These calculated values have been blurred a little, so none is exact

approximate hybrid DFT (HSE06) run on HfO2 (Pca21), Si on Hf's site next to a vacancy of O finished: E_bind (neutral defects, positive if bound) = 0.77 eV
approximate hybrid DFT (HSE06) run on α-quartz silicon dioxide (P3221, trigonal), defect pair of oxygen-site carbon and silicon-site germanium (remark: C_O–Ge_Si(+3) can rearrange into a lower defect; C_O–Ge_Si(+3) has rearranged away from the named sites; C_O–Ge_Si(+3) may not be converged; C_O–Ge_Si(+2) has rearranged away from the named sites; C_O–Ge_Si can rearrange into a lower defect; the host may rearrange around C_O–Ge_Si(+3)) finished: triple donor level (3+/2+) above Ev = 0.26 eV
approximate hybrid DFT (HSE06) run on B1 magnesia, defect pair of magnesium-site gallium and oxygen-site nitrogen (remark: Ga_Mg–N_O(+4) may not be converged) finished: E_bind (Ga_{Mg}[+] + N_{O}[3+] → (Ga_{Mg}–N_{O})[4+], positive if bound) = -0.09 eV
approximate hybrid DFT (HSE06) run on monoclinic ZrO2 (P21/c), La on Zr's site next to Mg on Zr's site finished: E_bind (Fermi energy at the conduction band edge, positive if bound) = -0.12 eV
approximate hybrid DFT (HSE06) run on carbon (Fd-3m, cubic), defect pair of a substitutional oxygen dopant and a substitutional sulfur dopant (remark: O_C–S_C(0) has rearranged away from the named sites) finished: E_bind (neutral defects, positive if bound) = 5.94 eV
approximate DFT (r2SCAN) run on disilicon dinitride oxide (Cmc21, orthorhombic), B_{i} diffusion, orthorhombic, -1 charge state finished: migration barrier in the (0 0 1) plane = 3.16 eV
approximate hybrid DFT (HSE06) run on diamond cubic Si (Fd-3m), Pt on Si's site next to S on Si's site finished: E_bind (Fermi energy at mid-gap, positive if bound) = 1.58 eV
approximate hybrid DFT (HSE06) run on alpha-beryllia, defect pair of an interstitial hydrogen atom and an interstitial hydrogen atom finished: transition level (0/2-) above Ev = 7.01 eV
approximate hybrid DFT (HSE06) run on ordered Hf0.5Zr0.5O2 (Pc, monoclinic), defect pair of hafnium-site tantalum and the hafnium vacancy, ordered alloy structure (remark: Ta_Hf–v_Hf(-5) may not be converged; v_Hf can rearrange into a lower defect) finished: E_bind (Ta_{Hf}[-] + V_{Hf}[4-] → (Ta_{Hf}–V_{Hf})[5-], positive if bound) = 0.09 eV
approximate hybrid DFT (HSE06) run on α-Al2O3 (R-3c), Ca on Al's site next to interstitial Cu finished: donor level (+/0) above Ev = 2.88 eV
approximate hybrid DFT (HSE06) run on 2H-aluminum nitride, defect pair of aluminum-site yttrium and an interstitial hydrogen atom finished: E_bind (neutral defects, positive if bound) = 0.51 eV
approximate hybrid DFT (HSE06) run on ZB gallium(III) arsenide, defect pair of an arsenic-on-gallium antisite defect and gallium-site beryllium finished: donor level (+/0) above Ev = 0.75 eV